{"formula": "glassy Ta10As32Se58", "xc": "ML-DFT (r2SCAN)", "remark": "a learned potential made the glass", "static relative permittivity": 12.5}